Rough figures, taken from calculations and perturbed at random

approximate r2SCAN predicts that Be_i with charge +2 in ZrSiO4 in I41/amd (zircon-type) has a migration energy (along [0 0 1]) of 0.55 eV.
approximate HSE06 gives As(i), q = -1 in Si2N2O in Cmc21 (orthorhombic) a migration energy (along [0 0 1]) of 1.13 eV.
approximate HSE06 gives Al on Hf's site next to Ti on Hf's site in HfZrO4 in Pc (an ordered alloy) (remark: Al_Hf–Ti_Hf can rearrange into a lower defect) a binding energy (positive if they attract) (Fermi level at the conduction band's bottom) of -0.16 eV.
approximate HSE06 predicts that Li_i in charge state +1 in YOF (rhombohedral) (remark: The lowest form's or the saddle's largest moves, in the smaller cell and then in HSE06, add up to over 0.8 Å, so HSE06's value is less sure) has a migration barrier (within the (0 0 1) plane) of 2.59 eV.
approximate HSE06 predicts that vanadium (V, which isn't a vacancy) on Si's site next to interstitial H in 4H-SiC in P63mc has an acceptor level (-/0) below Ec of 0.78 eV.
approximate HSE06 predicts that a Bi_Si substitution paired with an extra, interstitial C atom in diamond cubic Si (remark: the host may rearrange around Bi_Si–C_i(0)) has a (+1/0) level measured from the valence band maximum of 0.67 eV.
approximate HSE06 gives interstitial P in charge state -1 in AlN (wurtzite) a migration enthalpy (in all three dimensions) of 0.98 eV.
approximate HSE06 predicts that the Si_N-Ti_Si complex in β-Si3N4 has a charge-neutral pair binding energy of 1.41 eV.
approximate HSE06 predicts that the Hf_Ga-In_Ga pair in β-Ga2O3 has a complex binding energy with E_F at mid-gap of 0.09 eV.
approximate HSE06 predicts that mobile interstitial Ag in charge state +1 in monoclinic ZrO2 has a kinetic barrier to long-range diffusion (in all three dimensions) of 2.63 eV.
approximate HSE06 predicts that La on Hf's site next to N on O's site in monoclinic HfO2 in P21/c (remark: La_Hf–N_O(0) has rearranged away from the named sites; the host may rearrange around La_Hf–N_O(0)) has a binding energy of the 0 complex of 0.72 eV.
approximate r2SCAN predicts that Ti_Mo–V_Mo pair in bcc Mo has an energy barrier for diffusion (excluding formation) (in all three dimensions) of 1.67 eV.
approximate HSE06 predicts that N on O's site next to N on O's site in quartz (SiO2) in P3221 (remark: the host may rearrange around N_O–N_O(0); N_O–N_O(0) may not be converged) has a binding energy (positive if they attract) (Fermi level at mid-gap) of 1.03 eV.
approximate HSE06 gives N on the O sublattice immediately neighbouring one Ca atom in place of a host Al atom in alpha-Al2O3 (remark: Ca_Al–N_O(+5) may not be converged; Ca_Al–N_O(+4) can rearrange into a lower defect; Ca_Al–N_O(+4) may not be converged; the host may rearrange around Ca_Al–N_O(+4)) a thermodynamic +5/+4 level above the valence band of 0.43 eV.
approximate r2SCAN predicts that As interstitial, q = -1 in quartz-type GeO2 has a long-range migration barrier (at least along [0 0 1]) of 1.79 eV.
approximate HSE06 predicts that the 1NN complex of a single As atom replacing Ge with Al substituting for Ge in diamond-cubic Ge in Fd-3m has a binding energy (positive if they attract) (Al_Ge(-1) + As_Ge(+1) → Al_Ge–As_Ge(0)) of 0.4 eV.
approximate HSE06 predicts that the 1NN complex of the Si monovacancy with an interstitial H atom in zinc-blende SiGe in F-43m (an ordered alloy) has a 0/-1 charge-state transition energy above the VBM of 0.45 eV.
approximate HSE06 gives a complex of Al replacing a Si atom and an Al_Si substitution in HfSiO4 in I41/amd an association energy for Al_Si(0) + Al_Si(0) → Al_Si–Al_Si(0) of 0.78 eV.
approximate HSE06 gives a complex of N substituting for O and a Nb_Sn substitution in rutile SnO2 a +1/0 level, VBM-referenced of 1.15 eV.
approximate HSE06 predicts that one Zn atom in place of a host Ga atom directly beside a vacancy left by a missing Ga atom in cubic GaP (remark: Zn_Ga–v_Ga(-1) can rearrange into a lower defect; the host may rearrange around Zn_Ga–v_Ga(-1); Zn_Ga–v_Ga can rearrange into a lower defect; v_Ga can rearrange into a lower defect) has a binding energy for Zn_Ga(-1) + v_Ga(0) → Zn_Ga–v_Ga(-1) of 0.44 eV.
approximate HSE06 predicts that the V_Al-V_As complex in zinc-blende AlAs (remark: v_Al can rearrange into a lower defect) has an energy released by the reaction v_Al(-1) + v_As(+1) → v_Al–v_As(0) of 2.35 eV.
approximate r2SCAN gives O on interstitial sites in TiN in Fm-3m (rock-salt) a long-range migration barrier (in all three dimensions) of 1.14 eV.
approximate HSE06 gives Au_int(+1) in In2O3 (bixbyite) an activation energy for migration (in all three dimensions) of 0.6 eV.
approximate HSE06 gives the 1NN complex of N substituting for As with N occupying one As site in zinc-blende GaAs a pair binding energy (N_As(0) + N_As(0) → N_As–N_As(0)) of -0.3 eV.
approximate HSE06 predicts that a single Sn atom replacing Ga next to W occupying one In site in crystalline InGaZnO4, with Ga and Zn ordered in rows (remark: Sn_Ga–W_In(+2) can rearrange into a lower defect) has a binding energy of the complex formed via Sn_Ga(+1) + W_In(+1) → Sn_Ga–W_In(+2) of -0.44 eV.
approximate r2SCAN gives C migration by the interstitial mechanism in BN in P63/mmc (hexagonal, charge 0, unpaired electrons: 2) a rate-limiting migration barrier (within the (0 0 1) plane) of 1.05 eV.
approximate HSE06 gives a nearest-neighbor pair of a Sb vacancy and Be at a Ga site in zinc-blende GaSb (remark: v_Sb can rearrange into a lower defect) a pair binding energy for a Fermi level at mid-gap of 0.31 eV.
approximate HSE06 gives interstitial Ga paired with the B_Ga substitutional defect at nearest-neighbour distance in wurtzite GaN in P63mc (remark: the host may rearrange around B_Ga–Ga_i(-1)) a binding energy (Fermi level at the conduction band's bottom) of 3.73 eV.
approximate r2SCAN gives interstitial Co carrying total charge +1 in zinc-blende ZnSe (unpaired electrons: 2) a migration barrier (in all three dimensions) of 0.61 eV.
approximate HSE06 gives a complex of a Si_Al substitution and the O vacancy in rhombohedral LaAlO3 a binding energy of the complex formed via Si_Al(+1) + v_O(+2) → Si_Al–v_O(+3) of 0.21 eV.